## amorphous 83.6SiO2–5.8Sc2O3–10.6MgO (mol%)
ML-r²SCAN results
remark: a learned potential made the glass
energy of formation per atom: -2.98 eV atom⁻¹

## amorphous Ga8Ge14Te78
ML-r²SCAN+D3 results
remark: a learned potential made the glass
energy of formation per atom: 0.01 eV atom⁻¹

## amorphous 42.9La2O3–25.2Al2O3–31.9SiO2 (mol%)
ML-r²SCAN results
remark: a learned potential made the glass
energy of formation per atom: -3.42 eV atom⁻¹

## amorphous Sb95Sc3Al2 oxynitride with 12% N
ML-r²SCAN results
remark: a learned potential made the glass
energy of formation per atom: -1.57 eV atom⁻¹

## amorphous Si0.82Sr0.13Ta0.05O1.028N0.578
ML-r²SCAN results
remark: a learned potential made the glass
energy of formation per atom: -2.22 eV atom⁻¹

## amorphous 39.9Ta2O5–60.1SiO2 (mol%)
ML-r²SCAN results
remark: a learned potential made the glass
energy of formation per atom: -2.93 eV atom⁻¹

## amorphous Si0.9Mg0.05Ta0.05O1.72N0.17
ML-r²SCAN results
remark: a learned potential made the glass
energy of formation per atom: -2.70 eV atom⁻¹

## amorphous 36Sc2O3–34Al2O3–30Y2O3 (mol%)
ML-r²SCAN results
remark: a learned potential made the glass
energy of formation per atom: -3.47 eV atom⁻¹

## amorphous Ge46Ga21Sb4Se29
ML-r²SCAN+D3 results
remark: a learned potential made the glass
energy of formation per atom: -0.20 eV atom⁻¹

## amorphous Sb6Sc4Te90
ML-r²SCAN+D3 results
remark: a learned potential made the glass
energy of formation per atom: 0.05 eV atom⁻¹

## amorphous Si0.7Sc0.25Al0.05O1.415N0.29
ML-r²SCAN results
remark: a learned potential made the glass
energy of formation per atom: -2.74 eV atom⁻¹

## amorphous Si0.44Sc0.42Al0.14O0.914N0.537
ML-r²SCAN results
remark: a learned potential made the glass
energy of formation per atom: -2.52 eV atom⁻¹

## amorphous 92.3SiO2–5.1TiO2–2.6Y2O3 (mol%)
ML-r²SCAN results
remark: a learned potential made the glass
energy of formation per atom: -2.97 eV atom⁻¹

## amorphous 49.7SiO2–46.6MgO–3.6Ta2O5 (mol%)
ML-r²SCAN results
remark: a learned potential made the glass
energy of formation per atom: -2.93 eV atom⁻¹

## amorphous Si0.66Sr0.21Ta0.09Ti0.04O1.523N0.208
ML-r²SCAN results
remark: a learned potential made the glass
energy of formation per atom: -2.78 eV atom⁻¹

## amorphous Ga12Si5S76Te7
ML-r²SCAN+D3 results
remark: a learned potential made the glass
energy of formation per atom: -0.21 eV atom⁻¹

## amorphous Si54Al37Sc9 oxynitride with 23% N
ML-r²SCAN results
remark: a learned potential made the glass
energy of formation per atom: -2.57 eV atom⁻¹

## amorphous Si0.68Sc0.17Al0.11La0.04O1.315N0.35
ML-r²SCAN results
remark: a learned potential made the glass
energy of formation per atom: -2.65 eV atom⁻¹

## amorphous Si0.72Al0.28O0.93N0.62
ML-r²SCAN results
remark: a learned potential made the glass
energy of formation per atom: -2.13 eV atom⁻¹

## amorphous As30Ge13Te46Se11
ML-r²SCAN+D3 results
remark: a learned potential made the glass
energy of formation per atom: 0.07 eV atom⁻¹

## amorphous Si47Sr32Ta12Sc9 oxide
ML-r²SCAN results
remark: a learned potential made the glass
energy of formation per atom: -3.16 eV atom⁻¹

## amorphous Al0.8Mg0.2O0.774N0.417
ML-r²SCAN results
remark: a learned potential made the glass
energy of formation per atom: -2.34 eV atom⁻¹

## amorphous As37Si5S49Te9
ML-r²SCAN+D3 results
remark: a learned potential made the glass
energy of formation per atom: -0.11 eV atom⁻¹

## amorphous 35.1Ta2O5–64.9MgO (mol%)
ML-r²SCAN results
remark: a learned potential made the glass
energy of formation per atom: -2.94 eV atom⁻¹